A machine-learned model estimated all of the following values to approximate the stated functional; they are not calculations or measurements. Some random noise has been added.

ML-estimated DFT-HSE06 predicts the binding energy (cost of moving the two defects far apart, all species neutral) for the Bi_S substitutional defect in the first coordination shell of a single Co adatom in 1L-WS2 to be 1.5 eV.
Based on ML-estimated DFT-HSE06, the association energy for neutral pair from neutral constituents (positive = bound) for the N-Cu pair (N(O)–Cu(i)) in bromellite (beryllia) is estimated at 6.2 eV.
Within ML-estimated DFT-HSE06, the binding energy (neutral pair from neutral constituents, energy released on pairing) for Y on Si's site next to interstitial Zr in 4H-SiC (P63mc) comes to 2.7 eV.
The ML-estimated DFT-HSE06 prediction for the binding energy (positive if they attract) (between neutral defects) of the Cl-S pair (Cl_P–S_i) in ZB indium monophosphide is 1.9 eV.
In this work, the pair binding energy (neutral pair from neutral constituents, energy cost of separating the pair) for Al on Si's site next to interstitial Cl in Si2N2O (Cmc21) at the ML-estimated DFT-HSE06 level is 1.23 eV.
ML-estimated DFT-HSE06 puts the association energy (neutral pair from neutral constituents, positive if bound) for the (Mo<sub>i</sub> + Sb<sub>Al</sub>) complex in alpha-aluminum(III) oxide at 1.7 eV.
With the ML-estimated DFT-HSE06 functional, the complex binding energy for neutral pair from neutral constituents (> 0 is attractive) for interstitial F next to interstitial vanadium in zinc-blende GaP (F-43m) works out to 2.0 eV.
As for the Li–Cl complex (Li_i–Cl_i) in cubic Y2O3, the pairing energy for neutral pair from neutral constituents (isolated defects minus complex) with ML-estimated DFT-HSE06 comes out at 4.1 eV.
Evaluating the binding energy (positive if they attract) (between neutral defects) for Bi at the La position next to a Mn interstitial defect (Bi$_{La}$–Mn$_{i}$) in rhombohedral perovskite LaAlO$_{3}$ with ML-estimated DFT-HSE06 gives 1.8 eV.
According to ML-estimated DFT-HSE06, the binding energy (energy released when two neutral defects form a neutral pair) for an adsorbed Ti atom trapped at the Se monovacancy in 1L-MoSe2 equals 3.3 eV.
